| crystal | symmetry | method | ε_inf |
|---|---|---|---|
| La4Y2MgSn2S14 | P3, trigonal | ML-HSE06 hybrid DFT | 6.25 |